These calculated values have been blurred a little, so none is exact

monoclinic HfO2 (P21/c), Sn in place of one Hf atom paired with a missing O atom / approximate HSE06 / -1/-2 thermodynamic level below the CBM 0.44 eV